crystal & method & result \\
\hline
I41/amd HfSiO4(100) on I-42d ZnGeP2(110) & ML-r²SCAN+rVV10 with HSE06 band edges & valence band offset E$_{v}$(HfSiO$_{4}$) − E$_{v}$(ZnGeP$_{2}$) -3.87 eV \\
cubic CsAu(110)/tetragonal Cu$_{2}$ZnSnS$_{4}$(001) heterostructure & ML-r²SCAN+rVV10 with HSE06 band edges & valence band offset E$_{v}$(CsAu) − E$_{v}$(Cu$_{2}$ZnSnS$_{4}$) 0.23 eV \\
P3121 B2O3(01-11) on Pnma Na2S5(011) & ML-r²SCAN+rVV10 with HSE06 band edges & valence band offset E$_{v}$(B$_{2}$O$_{3}$) − E$_{v}$(Na$_{2}$S$_{5}$) -4.38 eV \\
hexagonal Mg$_{3}$BN$_{3}$(10$\bar{1}$2)/cubic Cu$_{3}$TaSe$_{4}$(110) heterostructure & ML-r²SCAN+rVV10 with HSE06 band edges & valence band offset E$_{v}$(Mg$_{3}$BN$_{3}$) − E$_{v}$(Cu$_{3}$TaSe$_{4}$) 0.08 eV \\
SnSe(010) [Cmcm]/triclinic CaGe$_{2}$O$_{5}$(100) heterostructure & ML-r²SCAN+rVV10 with HSE06 band edges & valence band offset E$_{v}$(SnSe) − E$_{v}$(CaGe$_{2}$O$_{5}$) 3.86 eV \\
hexagonal Ca$_{5}$P$_{3}$O$_{12}$F(11$\bar{2}$0)/hexagonal LaSeF(10$\bar{1}$2) heterostructure, coincidence cell 2 & ML-r²SCAN+rVV10 with HSE06 band edges & valence band offset E$_{v}$(Ca$_{5}$P$_{3}$O$_{12}$F) − E$_{v}$(LaSeF) -2.66 eV \\
cubic NaBr(100)/tetragonal AgAlTe$_{2}$(101) heterostructure & ML-r²SCAN+rVV10 with HSE06 band edges & valence band offset E$_{v}$(NaBr) − E$_{v}$(AgAlTe$_{2}$) -2.36 eV \\
monoclinic HgCdO$_{2}$(100)/rhombohedral LaAlO$_{3}$(01$\bar{1}$2) heterostructure & ML-r²SCAN+rVV10 with HSE06 band edges & valence band offset E$_{v}$(HgCdO$_{2}$) − E$_{v}$(LaAlO$_{3}$) -0.10 eV \\
trigonal CaI$_{2}$(0001)/tetragonal HgCdTe$_{2}$(100) [zincblende (110)] heterostructure & ML-r²SCAN+rVV10 with HSE06 band edges & valence band offset E$_{v}$(CaI$_{2}$) − E$_{v}$(HgCdTe$_{2}$) -1.78 eV \\
tetragonal Pb$_{2}$ZrTiO$_{6}$(110) [perovskite (100)]/triclinic HfZrO$_{4}$(001) [baddeleyite (001)] heterostructure & ML-r²SCAN+rVV10 with HSE06 band edges & valence band offset E$_{v}$(Pb$_{2}$ZrTiO$_{6}$) − E$_{v}$(HfZrO$_{4}$) 1.10 eV \\
tetragonal K$_{2}$MgH$_{4}$(001)/trigonal SiO$_{2}$(01$\bar{1}$1) heterostructure & ML-r²SCAN+rVV10 with HSE06 band edges & valence band offset E$_{v}$(K$_{2}$MgH$_{4}$) − E$_{v}$(SiO$_{2}$) 3.32 eV \\
rhombohedral AlF$_{3}$(10$\bar{1}$4)/monoclinic Cu$_{2}$GeS$_{3}$(010) heterostructure & ML-r²SCAN+rVV10 with HSE06 band edges & valence band offset E$_{v}$(AlF$_{3}$) − E$_{v}$(Cu$_{2}$GeS$_{3}$) -6.60 eV \\
R-3 ZnSnF6(01-12) on P-3m1 ZrSe2(0001) & ML-r²SCAN+rVV10 with HSE06 band edges & valence band offset E$_{v}$(ZnSnF$_{6}$) − E$_{v}$(ZrSe$_{2}$) -5.72 eV \\
orthorhombic Ge$_{2}$ON$_{2}$(100)/rhombohedral B$_{6}$O(10$\bar{1}$1) heterostructure & ML-r²SCAN+rVV10 with HSE06 band edges & valence band offset E$_{v}$(Ge$_{2}$ON$_{2}$) − E$_{v}$(B$_{6}$O) -1.50 eV \\
tetragonal YPO$_{4}$(100)/cubic Ge(100) heterostructure & ML-r²SCAN+rVV10 with HSE06 band edges & valence band offset E$_{v}$(YPO$_{4}$) − E$_{v}$(Ge) -4.59 eV \\
SiO$_{2}$(001) [P4$_{1}$2$_{1}$2]/tetragonal In$_{2}$S$_{3}$(001) heterostructure & ML-r²SCAN+rVV10 with HSE06 band edges & valence band offset E$_{v}$(SiO$_{2}$) − E$_{v}$(In$_{2}$S$_{3}$) -2.20 eV \\
tetragonal SnF$_{4}$(001)/monoclinic BiVO$_{4}$(010) heterostructure & ML-r²SCAN+rVV10 with HSE06 band edges & valence band offset E$_{v}$(SnF$_{4}$) − E$_{v}$(BiVO$_{4}$) -3.80 eV \\
Pmc21 AlGaN2(100) [wurtzite (11-20)] on Cmce LaOS(201) & ML-r²SCAN+rVV10 with HSE06 band edges & valence band offset E$_{v}$(AlGaN$_{2}$) − E$_{v}$(LaOS) -1.49 eV \\
trigonal MgBr$_{2}$(0001)/PbO$_{2}$(110) [P4$_{2}$/mnm] heterostructure, coincidence cell 2 & ML-r²SCAN+rVV10 with HSE06 band edges & valence band offset E$_{v}$(MgBr$_{2}$) − E$_{v}$(PbO$_{2}$) 0.07 eV \\
orthorhombic Te$_{2}$SO$_{7}$(010)/tetragonal PbTiO$_{3}$(100) heterostructure & ML-r²SCAN+rVV10 with HSE06 band edges & valence band offset E$_{v}$(Te$_{2}$SO$_{7}$) − E$_{v}$(PbTiO$_{3}$) -3.72 eV \\
trigonal Ge$_{2}$As$_{2}$Te$_{5}$(0001)/tetragonal K$_{2}$PdCl$_{4}$(100) heterostructure & ML-r²SCAN+rVV10 with HSE06 band edges & valence band offset E$_{v}$(Ge$_{2}$As$_{2}$Te$_{5}$) − E$_{v}$(K$_{2}$PdCl$_{4}$) 1.22 eV \\
cubic RuTe$_{2}$(110)/trigonal MgCl$_{2}$(0001) heterostructure & ML-r²SCAN+rVV10 with HSE06 band edges & valence band offset E$_{v}$(RuTe$_{2}$) − E$_{v}$(MgCl$_{2}$) 3.73 eV \\
rhombohedral SnSb$_{2}$Te$_{4}$(0001)/tetragonal TaBO$_{4}$(110) heterostructure & ML-r²SCAN+rVV10 with HSE06 band edges & valence band offset E$_{v}$(SnSb$_{2}$Te$_{4}$) − E$_{v}$(TaBO$_{4}$) 4.62 eV \\
orthorhombic Ca$_{3}$VN$_{3}$(010)/orthorhombic K$_{2}$PtS$_{2}$(001) heterostructure & ML-r²SCAN+rVV10 with HSE06 band edges & valence band offset E$_{v}$(Ca$_{3}$VN$_{3}$) − E$_{v}$(K$_{2}$PtS$_{2}$) 1.21 eV \\